Surrogate-model predictions for possibly hypothetical materials.

When amorphous Ge96Sr4 oxide is calculated with ML-DFT-r2SCAN (remark: a learned potential made the glass), the estimated gap with tail states is 3.61 eV.
We ran ML-r²SCAN+D3 on amorphous Te20Ge21Ga59 (remark: a learned potential made the glass) and found that its estimated gap without tail states is 1.40 eV.
When amorphous As34Te49Se17 is calculated with ML-DFT-HSE06 (remark: a learned potential made the glass), the estimated gap without tail states is 1.46 eV.
When amorphous Sb61Sc26Al13 oxynitride with 32% N is calculated with ML-DFT-HSE06 (remark: a learned potential made the glass), the estimated gap with tail states is 2.88 eV.
When amorphous As23Se67S10 is calculated with ML-DFT-HSE06 (remark: a learned potential made the glass), the estimated gap without tail states is 2.20 eV.
We ran ML-DFT-HSE06 on amorphous Ge19As8Sb6S60Se7 (remark: a learned potential made the glass) and found that its estimated gap without tail states is 2.88 eV.
We ran ML-DFT-HSE06 on amorphous Mg0.52Ga0.48O0.783N0.305 (remark: a learned potential made the glass) and found that its estimated gap with tail states is 3.22 eV.
When amorphous Y27Al27Si26Ti20 oxynitride with 36% N is calculated with ML-DFT-r2SCAN (remark: a learned potential made the glass), the estimated gap with tail states is 2.45 eV.
When amorphous Si58Y37Al5 oxynitride with 28% N is calculated with ML-DFT-HSE06 (remark: a learned potential made the glass), the estimated gap with tail states is 4.56 eV.
When amorphous Al65Mg17Ta18 oxide is calculated with ML-DFT-r2SCAN (remark: a learned potential made the glass), the estimated gap with tail states is 3.99 eV.
We ran ML-r²SCAN+D3 on amorphous As12Ta10Se78 (remark: a learned potential made the glass) and found that its estimated gap without tail states is 1.50 eV.
When amorphous Ge28As10Te49Se13 is calculated with ML-r²SCAN+D3 (remark: a learned potential made the glass), the estimated gap without tail states is 1.04 eV.
When amorphous 71.8SiO2-24.4Sc2O3-3.8Y2O3 (mol%) is calculated with ML-DFT-r2SCAN (remark: a learned potential made the glass), the estimated gap with tail states is 4.36 eV.
When amorphous 76.4SiO2-18.8CaO-4.7Al2O3 (mol%) is calculated with ML-DFT-HSE06 (remark: a learned potential made the glass), the estimated gap with tail states is 5.64 eV.
When amorphous Ga34Sb15Se51 is calculated with ML-DFT-HSE06 (remark: a learned potential made the glass), the estimated gap without tail states is 2.14 eV.
When amorphous 82SiO2-9.3La2O3-8.7MgO (mol%) is calculated with ML-DFT-HSE06 (remark: a learned potential made the glass), the estimated gap with tail states is 5.75 eV.